Neural-network predictions for real and hypothetical materials (not calculations)

We ran ML-r2SCAN on I2Co2In [Fmm2] and found that its cohesion energy is 2.93 eV/atom. We ran ML-r2SCAN on Ta₁₁CoGa₄ [P-1] and found that its cohesion energy is 6.66 eV/atom. When Cs₆Cl₅ [C2/m] is calculated with ML-r2SCAN+rVV10, the cohesion energy is 3.08 eV/atom. When BaCaTe2 [P-3m1] is calculated with ML-r2SCAN+rVV10, the cohesion energy is 4.31 eV/atom. We ran ML-r2SCAN on Ba₄Mn₅Ga [P4/mmm] and found that its cohesion energy is 2.69 eV/atom. When La₄NiAs₄O [R-3m] is calculated with ML-r2SCAN+rVV10, the cohesion energy is 5.51 eV/atom. We ran ML-r2SCAN on Y₇Al₈Fe₂Cu₂ [P6₃/mmc] and found that its cohesion energy is 4.33 eV/atom. We ran ML-r2SCAN on NaYPdO₄ [Pnma] and found that its cohesion energy is 4.97 eV/atom. We ran ML-r2SCAN+rVV10 on C₆Sn₆CuIY₂O [P2₁/c] and found that its cohesion energy is 5.47 eV/atom. We ran ML-r2SCAN on La₄IrAu₃ [Pm] and found that its cohesion energy is 5.09 eV/atom. When Sc₆PS₃ [P2₁/m] is calculated with ML-r2SCAN, the cohesion energy is 5.23 eV/atom. When Ti₂Fe₂CoIrAl₂ [P-4m2] is calculated with ML-r2SCAN, the cohesion energy is 5.32 eV/atom. When Rh₂CuC₂ [R-3m] is calculated with ML-r2SCAN+rVV10, the cohesion energy is 5.91 eV/atom. We ran ML-r2SCAN+rVV10 on NbS₂F₆ [P2₁/c] and found that its cohesion energy is 4.48 eV/atom. We ran ML-r2SCAN on Mg₂Ni₃Ga₂ [C2/m] and found that its cohesion energy is 3.57 eV/atom. We ran ML-r2SCAN+rVV10 on LuRhVO₆ [Cc] and found that its cohesion energy is 5.99 eV/atom. We ran ML-r2SCAN on Na₂PdAuI₅ [P1] and found that its cohesion energy is 2.46 eV/atom. We ran ML-r2SCAN on Y₁₄Sc₄₉NbCu₂ [P-62m] and found that its cohesion energy is 4.05 eV/atom. When La₅TiCu₂S₂ [Immm] is calculated with ML-r2SCAN+rVV10, the cohesion energy is 4.97 eV/atom. We ran ML-r2SCAN on LiPu₄Se₁₂ [C2/m] and found that its cohesion energy is 3.93 eV/atom. We ran ML-r2SCAN on KWB₄ [Cmmm] and found that its cohesion energy is 5.69 eV/atom. When Bi₂Ga₃O₇ [C2/m] is calculated with ML-r2SCAN, the cohesion energy is 4.41 eV/atom. When KNa₃Se₂ [Pmc2₁] is calculated with ML-r2SCAN+rVV10, the cohesion energy is 2.88 eV/atom. We ran ML-r2SCAN on Sn9W4S [P-1] and found that its cohesion energy is 4.47 eV/atom.